{"formula": "orthorhombic B3 Ga1 O7 Sr1", "sg": "#67", "xc": "ML-r2SCAN meta-GGA", "elastic constant C12 [GPa]": 111}
{"formula": "Sn3CaF8", "sg": "I4/mmm", "xc": "ML-r2SCAN meta-GGA", "elastic constant C12 [GPa]": 42}
{"formula": "monoclinic C7H14O6", "sg": "#5", "xc": "ML-r2SCAN meta-GGA", "elastic constant C12 [GPa]": 13}
{"formula": "tetragonal Li3 P1 Se4", "sg": "#121", "xc": "ML-r2SCAN meta-GGA", "elastic constant C12 [GPa]": 24}
{"formula": "orthorhombic Ge5 Mg6 Zn1", "sg": "#71", "xc": "ML-r2SCAN meta-GGA", "elastic constant C12 [GPa]": 49}
{"formula": "tetragonal Ca3 Cu2 F2 O4", "sg": "#139", "xc": "ML-r2SCAN meta-GGA", "elastic constant C12 [GPa]": 107}
{"formula": "Hf3CuAl3Ge2", "sg": "P-62m", "xc": "ML-r2SCAN meta-GGA", "elastic constant C12 [GPa]": 97}
{"formula": "Te4Bi3Sb", "sg": "P-6m2", "xc": "ML-r2SCAN+rVV10", "elastic constant C12 [GPa]": 24}
{"formula": "tetragonal ScHf5Ru4 intermetallic", "sg": "#123", "xc": "ML-r2SCAN meta-GGA", "elastic constant C12 [GPa]": 78}
{"formula": "hexagonal zirconium manganese oxide Zr2Mn3O", "sg": "#194", "xc": "ML-r2SCAN meta-GGA", "elastic constant C12 [GPa]": 46}
{"formula": "ScIrGe2", "sg": "Cmcm", "xc": "ML-r2SCAN meta-GGA", "elastic constant C12 [GPa]": 97}
{"formula": "rhombohedral calcium lanthanum yttrium selenide CaLa3Y3Se8", "sg": "#166", "xc": "ML-r2SCAN+rVV10", "elastic constant C12 [GPa]": 32}
{"formula": "tetragonal indium aluminum oxide In4Al2O", "sg": "#139", "xc": "ML-r2SCAN meta-GGA", "elastic constant C12 [GPa]": 47}
{"formula": "rhombohedral As1 F6 K1", "sg": "#148", "xc": "ML-r2SCAN meta-GGA", "elastic constant C12 [GPa]": 11}
{"formula": "TiPdZnIn", "sg": "F-43m", "xc": "ML-r2SCAN meta-GGA", "elastic constant C12 [GPa]": 136}
{"formula": "tetragonal BaTiGa2Al intermetallic", "sg": "#119", "xc": "ML-r2SCAN meta-GGA", "elastic constant C12 [GPa]": 33}
{"formula": "MnTcSbO6", "sg": "P-31c", "xc": "ML-r2SCAN+U", "elastic constant C12 [GPa]": 139}
{"formula": "trigonal Y2Ag6In intermetallic", "sg": "#164", "xc": "ML-r2SCAN meta-GGA", "elastic constant C12 [GPa]": 71}
{"formula": "rhombohedral H6 Mn3 Na1 O24 Se8", "sg": "#148", "xc": "ML-r2SCAN+U", "elastic constant C12 [GPa]": 18}
{"formula": "trigonal Mg2TiRh3 intermetallic", "sg": "#164", "xc": "ML-r2SCAN meta-GGA", "elastic constant C12 [GPa]": 107}
{"formula": "SCu2Ga", "sg": "R-3m", "xc": "ML-r2SCAN meta-GGA", "elastic constant C12 [GPa]": 64}
{"formula": "V5Au4Si", "sg": "P4/mmm", "xc": "ML-r2SCAN meta-GGA", "elastic constant C12 [GPa]": 77}
{"formula": "hexagonal Ag1 S7 Te1 Y3", "sg": "#173", "xc": "ML-r2SCAN meta-GGA", "elastic constant C12 [GPa]": 40}
{"formula": "tetragonal F1 O1 Sc1", "sg": "#123", "xc": "ML-r2SCAN+rVV10", "elastic constant C12 [GPa]": 130}